Learned estimates of DFT results for real and hypothetical materials.

cubic Ac6NS5 (space group Pm-3) | ML-r2SCAN | B_0 75 GPa
diamond(001) covered by LaC2 | ML-r2SCAN | interfacial energy γ 3.58 J/m²